Machine-learning estimates, not calculations

Within estimated r²SCAN+rVV10, Cu3Al(100) [Pmmn] on a PdHg(111) [P4/mmm] substrate is found to have an interface separation energy of 2.62 J m⁻².
Pm-3m TmTl(111) on Fm-3m MgSe(100) was studied in estimated r²SCAN+rVV10 (remark: this method failed a lab check: work of separation), where its interface separation energy equals 0.99 J m⁻².
CoSi(100) [P213] on a Re(10-10) [P63/mmc] substrate was studied in estimated r²SCAN+rVV10, where its interface separation energy equals 4.61 J m⁻².
Within estimated r²SCAN+rVV10, LaSb(100) [Fm-3m] on a MoP(10-10) [P-6m2] substrate is found to have an interface separation energy of 1.48 J m⁻².
Mg(10-10) [P63/mmc] on a TaN(10-11) [P-62m] substrate was studied in estimated r²SCAN+rVV10, where its interface separation energy equals 2.09 J m⁻².
HfMo2(110) [Fd-3m] on a Pa(110) [I4/mmm] substrate was studied in estimated r²SCAN+rVV10, where its interface separation energy equals 4.22 J m⁻².
Within estimated r²SCAN+rVV10, ZrGe2(010) [Cmcm] on a Pd4S(100) [P-421c] substrate is found to have an interface separation energy of 3.88 J m⁻².
Within estimated r²SCAN+rVV10, Mo2N(001) [I41/amd] on a LaAsTe(101) [Pnma] substrate (remark: this method failed a lab check: work of separation) is found to have an interface separation energy of 1.46 J m⁻².
Within estimated r²SCAN+rVV10, Lu(10-11) [P63/mmc] on a TiB2(0001) [P6/mmm] substrate is found to have an interface separation energy of 5.16 J m⁻².
V2B3(111) [Cmcm] on a MnSb(10-11) [P63/mmc] substrate was studied in estimated r²SCAN+rVV10, where its interface separation energy equals 2.67 J m⁻².
Cmmm Ta5B6(010) on Pnma Ni2Si(100) was studied in estimated r²SCAN+rVV10, where its interface separation energy equals 5.19 J m⁻².
Within estimated r²SCAN+rVV10, F-43m TmNiSb(100) on Immm RbO(001) is found to have an interface separation energy of 0.46 J m⁻².
CaSnO3(100) [Pnma] on a LiZnP(110) [F-43m] substrate was studied in estimated r²SCAN+rVV10, where its interface separation energy equals 1.52 J m⁻².
Within estimated r²SCAN+rVV10, MgAg(100) [Pm-3m] on a LiCoO2(10-14) [R-3m] substrate (remark: this method failed a lab check: work of separation) is found to have an interface separation energy of 1.99 J m⁻².
Within estimated r²SCAN+rVV10, P63/mmc Re(0001) on P6/mmm SrPd5(0001) is found to have an interface separation energy of 4.51 J m⁻².
ScS(100) [Fm-3m] on a GdScO3(100) [Pnma] substrate was studied in estimated r²SCAN+rVV10 (remark: this method failed a lab check: work of separation), where its interface separation energy equals 1.24 J m⁻².
Nb(111) [Im-3m] on a GaAs(110) [F-43m] substrate was studied in estimated r²SCAN+rVV10 (remark: this method failed a lab check: work of separation), where its interface separation energy equals 3.09 J m⁻².
Within estimated r²SCAN+rVV10, TaNi2(110) [I4/mmm] on a ScAs(100) [Fm-3m] substrate is found to have an interface separation energy of 2.7 J m⁻².
Pb(001) on BaF2(111) (fluorite structure) was studied in estimated r²SCAN+rVV10 (remark: this method failed a lab check: a work of adhesion's change between two substrates), where its work of interfacial separation per unit area equals 0.26 J m⁻².
Zn(10-10) [P63/mmc] on an YPtSb(110) [F-43m] substrate was studied in estimated r²SCAN+rVV10 (remark: this method failed a lab check: work of separation), where its interface separation energy equals 1.53 J m⁻².
Fddd RuAl2(111) on Pnma GeS(001) was studied in estimated r²SCAN+rVV10, where its interface separation energy equals 1.23 J m⁻².
YGe(001) [Cmcm] on a SiC(100) [F-43m] substrate was studied in estimated r²SCAN+rVV10 (remark: this method failed a lab check: work of separation), where its interface separation energy equals 3.56 J m⁻².
ScSb(100) [Fm-3m] on a ZrS(001) [P4/nmm] substrate was studied in estimated r²SCAN+rVV10, where its interface separation energy equals 0.45 J m⁻².
Cmcm NiB(111) on Fm-3m Rb2O(111) was studied in estimated r²SCAN+rVV10 (remark: this method failed a lab check: work of separation), where its interface separation energy equals 0.66 J m⁻².
Within estimated r²SCAN+rVV10, SrMg(100) [Pm-3m] on a NbRuSb(110) [F-43m] substrate (remark: this method failed a lab check: work of separation) is found to have an interface separation energy of 2.37 J m⁻².
Ni3Si(111) [Pm-3m] on a Ti6O(0001) [P-31c] substrate was studied in estimated r²SCAN+rVV10, where its interface separation energy equals 5.27 J m⁻².
Within estimated r²SCAN+rVV10, RuAl(100) [Pm-3m] on a CaMg2As2(10-11) [P-3m1] substrate (remark: this method failed a lab check: work of separation) is found to have an interface separation energy of 2.61 J m⁻².
Within estimated r²SCAN+rVV10, TaN(10-11) [P-6m2] on a Ti3Al(0001) [P63/mmc] substrate is found to have an interface separation energy of 4.1 J m⁻².
TaRu(111) [P4/mmm] on a Ti3InN(100) [Pm-3m] substrate was studied in estimated r²SCAN+rVV10, where its interface separation energy equals 4.1 J m⁻².
Within estimated r²SCAN+rVV10, Cr2AlC(0001) [P63/mmc] on a SiO2(001) [I-42d] substrate (remark: this method failed a lab check: work of separation) is found to have an interface separation energy of 2.58 J m⁻².
Within estimated r²SCAN+rVV10, Pnnm CuSe2(010) on F-43m CdS(110) (remark: this method failed a lab check: work of separation) is found to have an interface separation energy of 0.31 J m⁻².
CdSe(11-20) [P63mc] on a SrCl2(110) [Fm-3m] substrate was studied in estimated r²SCAN+rVV10, where its interface separation energy equals 0.29 J m⁻².